Surrogate-model predictions

Fm-3m NbN(100) on Pm-3m Cu3Au(111) by ML-r2SCAN+rVV10 → ideal work of separation (W_sep) 1.98 J/m²
TiTe2(0001)/Ta2C(0001) junction by ML-r2SCAN+rVV10 → ideal work of separation (W_sep) 1.84 J/m²
α-W(100)/LaNbO4(110) junction by ML-r2SCAN+rVV10 (remark: this method failed a lab check: work of separation) → ideal work of separation (W_sep) 1.75 J/m²
TaNi2(001)/BaS3(001) junction by ML-r2SCAN+rVV10 (remark: this method failed a lab check: work of separation) → ideal work of separation (W_sep) 3.06 J/m²
Rh(100)/Ba2In2O5(100) junction by ML-r2SCAN+rVV10 (remark: this method failed a lab check: work of separation) → ideal work of separation (W_sep) 2.47 J/m²
I4/mcm Zr2Si(001) on C2/c BiO2(11-1) by ML-r2SCAN+rVV10 (remark: this method failed a lab check: work of separation) → ideal work of separation (W_sep) 6.27 J/m²
Fm-3m Pb(110) on C2/c BiVO4(010) by ML-r2SCAN+rVV10 (remark: this method failed a lab check: work of separation) → ideal work of separation (W_sep) 0.62 J/m²
V(110) on B-ended MgB2(0001) (aluminium diboride structure) by ML-r2SCAN+rVV10 (remark: this method has passed no lab check, and failed one on pairs that react) → separation work 6.99 J/m²
La2Si2O7(011)/CaO2(001) junction by ML-r2SCAN+rVV10 → ideal work of separation (W_sep) 0.45 J/m²
LaTe(100)/Ru(0001) junction by ML-r2SCAN+rVV10 → ideal work of separation (W_sep) 2.31 J/m²
Co2B(101)/YbPd(110) junction by ML-r2SCAN+rVV10 → ideal work of separation (W_sep) 2.87 J/m²
Al(111)/scheelite-type HfGeO4(112) by ML-r2SCAN+rVV10 (remark: this method failed a lab check: a work of adhesion's change between two substrates) → separation work 2.03 J/m²